{"compound": "(001) triclinic Ag2CdAcKGeTe6 surface", "space_group": "P-1", "method": "ML-RPBE", "adsorption energy of C by RPBE [eV]": 4.74}
{"compound": "(31-1) monoclinic La2Y2C3 surface", "space_group": "C2/m", "method": "ML-RPBE", "adsorption energy of Cl by RPBE [eV]": -2.65}